crystal; symmetry; functional; effective mass (holes) [m0]
Sr3Zn4W6IO22; P63mc, No. 186; ML-r2SCAN meta-GGA; 10.3